Surrogate-model predictions

Formula; System; Method; Remark; Transition level above valence band (+2/+1) [eV]
diamond; substitutional N on the C site and an extra Li atom between lattice sites side by side; ML-predicted HSE06; shallow levels aren't counted; 1.07